Estimated by a model fitted to DFT

{"formula": "Cmcm ZrSi2(001) on Pnma MoGe2(001)", "xc": "ML-estimated r2SCAN+rVV10", "work of separation [J/m²]": 3.05}
{"formula": "Pm-3m TiRu(100) on R-3m CaGa2As2(11-20)", "xc": "ML-estimated r2SCAN+rVV10", "remark": "this method failed a lab check: work of separation", "work of separation [J/m²]": 3.27}
{"formula": "rhombohedral BaGeF6 (01-12) with a cubic Ta3Al2C (110) overlayer", "xc": "ML-estimated r2SCAN+rVV10", "remark": "this method failed a lab check: work of separation", "work of separation [J/m²]": 1.28}
{"formula": "Fm-3m Rh(100) on Cmcm KCuO2(010)", "xc": "ML-estimated r2SCAN+rVV10", "remark": "this method failed a lab check: work of separation", "work of separation [J/m²]": 0.43}
{"formula": "bcc Li (110) with a L21 Co2FeAl (110) overlayer", "xc": "ML-estimated r2SCAN+rVV10", "work of separation [J/m²]": 2.02}
{"formula": "P6/mmm YCu5(10-10) on P63/mmc PdTe(10-11)", "xc": "ML-estimated r2SCAN+rVV10", "work of separation [J/m²]": 2.4}
{"formula": "monoclinic NbSb2 (001) with a tetragonal CoPt (001) overlayer", "xc": "ML-estimated r2SCAN+rVV10", "work of separation [J/m²]": 4.32}
{"formula": "orthorhombic Sb2Se3 (100) with an orthorhombic Cr3C2 (001) overlayer", "xc": "ML-estimated r2SCAN+rVV10", "remark": "this method failed a lab check: work of separation", "work of separation [J/m²]": 2.25}
{"formula": "orthorhombic BaPbO3 (121) with a delafossite PtCoO2 (01-12) overlayer", "xc": "ML-estimated r2SCAN+rVV10", "remark": "this method failed a lab check: work of separation", "work of separation [J/m²]": 1.92}
{"formula": "P63/mmc Hf(0001) on P63mc ZnO(0001)B", "xc": "ML-estimated r2SCAN+rVV10", "remark": "this method failed a lab check: work of separation", "work of separation [J/m²]": 4.7}
{"formula": "α-Al (111) with a fcc Ac (111) overlayer", "xc": "ML-estimated r2SCAN+rVV10", "work of separation [J/m²]": 1.98}
{"formula": "Sr (001) on a Si3N4 (10−10) (α-silicon nitride type) substrate", "xc": "ML-estimated r2SCAN+rVV10", "remark": "this method failed its lab check", "work of separation [J/m²]": 2.03}
{"formula": "hexagonal AlN (11-20) with a tetragonal MgF2 (110) overlayer", "xc": "ML-estimated r2SCAN+rVV10", "work of separation [J/m²]": 1.11}
{"formula": "P4/mcc TaTe4(110) on I41/amd HfSiO4(101)", "xc": "ML-estimated r2SCAN+rVV10", "remark": "this method failed a lab check: work of separation", "work of separation [J/m²]": 0.53}
{"formula": "delafossite PtCoO2 (01-12) with a B2 ErMg (100) overlayer", "xc": "ML-estimated r2SCAN+rVV10", "work of separation [J/m²]": 4.07}
{"formula": "I4/m Ti5Te4(110) on R-3m PdCoO2(0001)", "xc": "ML-estimated r2SCAN+rVV10", "work of separation [J/m²]": 2.96}